formula & symmetry & case & functional & remark & result \\
\hline
Sr$_{2}$BN$_{2}$F & Pnma & hydrogen interstitial, growth conditions most conducive to defect formation & ML-r²SCAN with HSE06 band edges & further charges may be stable & formation energy with Fermi level in mid gap 1.14 eV \\
amorphous B$_{6}$Se$_{24}$Te$_{28}$Ti$_{42}$ & - & - & ML-r²SCAN+rVV10 & a learned potential made the glass & formation energy -0.69 eV/atom \\
amorphous In$_{20}$Se$_{65}$Si$_{15}$ & - & - & ML-r²SCAN+rVV10 & a learned potential made the glass & formation energy -0.47 eV/atom \\
Ni8ZnGe2 & Immm & - & ML-r²SCAN & - & plasma frequency 3.60 eV \\
MoCrAs4 & Cm & - & ML-HSE & - & predicted band gap 0.00 eV \\
Zr$_{2}$SrO$_{5}$ & P2$_{1}$/c & - & ML-r²SCAN & - & hole mass 5.0 m_e \\
PtIn2 on Cd2SeTe(001) & - & - & ML-r²SCAN with HSE06 band edges & this method failed a lab check & electron barrier 0.02 eV \\
CeZnN$_{2}$ & P3m1 & interstitial cerium & ML-r²SCAN with HSE06 band edges & further charges may be stable & transition level above valence band (+1/0) 2.13 eV \\